Compound	Space group	Theory	Result
Cr4Si3	#23	ML-r²SCAN	elastic stiffness constant C66 107.1 GPa
LiMgScTe3	#182	ML-r2SCAN+rVV10	effective mass of electrons in the (001) plane 0.82 m_e
Sr2WIr4P3	#115	ML-r²SCAN	modulus of elasticity in tension 205 GPa
Cu4SeF	P21/m	ML-r²SCAN	DOS at E_F 0.285 per eV per atom
MgCdHfS4	#74	ML-r2SCAN+rVV10	predicted band-gap deformation potential dE_g/d ln V 2.07 eV
Ag15HgMoO4(AsO4)(SeO4)2Te4	#1	ML-r²SCAN	predicted smallest direct band-gap energy E_g,dir 1.13 eV
Cd3SeS2	Fdd2	ML-r2SCAN+rVV10 and r2SCAN	elastic stiffness constant C33 77 GPa
Pt2In3	#160	ML-r²SCAN	transverse elastic wave velocity v_t 1.89 km/s